Surrogate-model predictions

crystal	space group	system	method	binding energy Eb for P_{O} (q = +5) + Feᵢ (q = +2) -> (P_{O}–Feᵢ) (q = +7) (isolated defects minus complex) [eV]
hafnium zirconate (HfZrO₄)	Pc	Feᵢ-P_{O} pair, ordered alloy structure	estimated HSE06 hybrid DFT	-0.62